A machine-learned model estimated all of the following values to approximate the stated functional; they are not calculations or measurements. Some random noise has been added.

Entry for substitutional S in the interfacial region of PtGe₂/Si (100) (remark: an idealized interface): estimated r2SCAN meta-GGA dopant segregation energy (positive if the dopant prefers the semiconductor interior to every interface site) = -2.6 eV.
The estimated r2SCAN meta-GGA number for the dopant segregation energy (best interface site relative to the semiconductor interior, negative if the interface is preferred) of the Cr_i defect in the interfacial region of La/Si (110) (remark: an idealized interface) is -1.97 eV.
The value we adopt for the estimated r2SCAN+rVV10 relaxed work of separation (impurity left on the energetically preferred surface) of the TiAl (101)/La₂SiO₅ (1̄01) boundary decorated with 1.2e15 O atoms per square centimetre (remark: this method failed a lab check: a work of adhesion's change between two substrates) is about 1.0 J m-2.
The estimated r2SCAN meta-GGA value of the interface segregation energy (lowest-energy interface site minus semiconductor bulk site) for substitutional N on the Si site at the interface that Si (110) forms with Cu (remark: an idealized interface) is about -2.0 eV.
Q: What is the estimated r2SCAN meta-GGA work of separation for the Ga (010)/WSi₂ (101) boundary decorated with 1.1e15 atoms/cm² of Cl (remark: not checked against measurements)? A: 0.3 J m-2.
With the estimated HSE06 hybrid DFT functional, the overall cluster binding energy (all species neutral, positive when more stable than the fully separated parts) for the Si2CV complex in germanium works out to 0.3 eV.
For the Al_C-W_i associate in C (Fd-3m), estimated HSE06 hybrid DFT gives the association energy (neutral defects, isolated defects minus complex) as about 5.8 eV.
This section concerns the (Fe_{Si}–Na_{Ge}) defect complex in zinc-blende SiGe (F-43m, an ordered alloy), whose binding energy Eb (isolated defects minus complex) for neutral defects in estimated HSE06 hybrid DFT is 1.7 eV.
For a complex of substitutional Sr and Cl at an interstitial site in diamond-cubic germanium, we find the estimated HSE06 hybrid DFT binding energy (positive if they attract) (between neutral defects) to be 1.53 eV.
Within the estimated r2SCAN+rVV10 approximation, the work of separation (relaxed, with the impurity staying on whichever surface gives the lower energy) for a layer of In (101) on a substrate of Al-terminated LiAlO₂ (101) with 3.6 atoms of Si per square nanometre sandwiched between them (remark: this method failed a lab check: a work of adhesion's change between two substrates) takes the value 1.01 J m-2.
The entry for the Ga-H pair (Ga(Cu)–H(O)) in cuprite (red copper oxide) records the estimated HSE06 hybrid DFT association energy for neutral defects (positive if bound) as 1.5 eV.
